Machine-learning estimates, not calculations

surrogate r2SCAN+rVV10 predicts that a film of Li(100) on Y2C3(110) has a work of separation W_sep of 1.62 J/m².
surrogate r2SCAN+rVV10 gives R-3m KSmS2(10-14) on P-4m2 AlInP2(112) [zincblende (110)] a work of separation W_sep of 0.64 J/m².
surrogate r2SCAN+rVV10 predicts that P4/mmm MnGa(001) on I4/m Zr5Te4(110) has a work of separation W_sep of 1.74 J/m².
surrogate r2SCAN+rVV10 gives a film of Tm(10-10) on Pt(111) a work of separation W_sep of 5.24 J/m².
surrogate r2SCAN+rVV10 gives a film of SmRh(111) on PdHg(111) a work of separation W_sep of 2.93 J/m².
surrogate r2SCAN+rVV10 predicts that Pnma Ni2Si(001) on P63/mmc Ru(10-10) has a work of separation W_sep of 4.58 J/m².
surrogate r2SCAN+rVV10 gives Be(0001)/W-terminated tungsten carbide-type WC(0001) (remark: this method has passed no lab check, and failed one on pairs that react) a work of separation W_sep of 4.58 J/m².
surrogate r2SCAN+rVV10 gives a film of La2Hf2O7(110) on CaTiO3(001) a work of separation W_sep of 0.93 J/m².
surrogate r2SCAN+rVV10 predicts that a film of PaIr3(111) on Ta2Si(112) has a work of separation W_sep of 4.64 J/m².
surrogate r2SCAN+rVV10 gives a film of Ti8C5(0001) on LaB6(111) a work of separation W_sep of 3.96 J/m².
surrogate r2SCAN+rVV10 gives a film of NiAl(111) on ZrC(100) a work of separation W_sep of 3.17 J/m².
surrogate r2SCAN+rVV10 predicts that a film of TbMg(100) on HfS3(001) (remark: this method failed a lab check: work of separation) has a work of separation W_sep of 2.88 J/m².
surrogate r2SCAN+rVV10 gives a film of Ni3P(110) on ZnGeO3(0001) (remark: this method failed a lab check: work of separation) a work of separation W_sep of 0.94 J/m².
surrogate r2SCAN+rVV10 gives a film of WN(10-10) on Co2B(110) a work of separation W_sep of 3.66 J/m².
surrogate r2SCAN+rVV10 predicts that Fm-3m VN(100) on P-421c Pd4Se(110) has a work of separation W_sep of 2.26 J/m².
surrogate r2SCAN+rVV10 predicts that a film of Ho(0001) on Pd2Si(10-10) has a work of separation W_sep of 3.86 J/m².
surrogate r2SCAN+rVV10 gives a film of NdB6(111) on hexagonal La(0001) a work of separation W_sep of 2.19 J/m².
surrogate r2SCAN+rVV10 predicts that a film of ScSb(100) on Cu2GeTe3(121) has a work of separation W_sep of 0.66 J/m².
surrogate r2SCAN+rVV10 predicts that Cmce CoGe2(201) on Pnnm FeP2(001) (remark: this method failed a lab check: work of separation) has a work of separation W_sep of 2.68 J/m².
surrogate r2SCAN+rVV10 predicts that a film of Sr(10-10) on Nb(100) has a work of separation W_sep of 1.57 J/m².
surrogate r2SCAN+rVV10 predicts that a film of Ag(100) on HfS2(0001) (remark: this method failed a lab check: work of separation) has a work of separation W_sep of 0.79 J/m².
surrogate r2SCAN+rVV10 predicts that I4/mmm TiGa3(101) on P-3m1 Pr2O2S(0001) (remark: this method failed a lab check: work of separation) has a work of separation W_sep of 1.29 J/m².
surrogate r2SCAN+rVV10 predicts that Pnma Sn2S3(001) on Aea2 Si2CN4(100) has a work of separation W_sep of 0.64 J/m².
surrogate r2SCAN+rVV10 predicts that a film of α-W(111) on Ti2GaN(0001) has a work of separation W_sep of 4.59 J/m².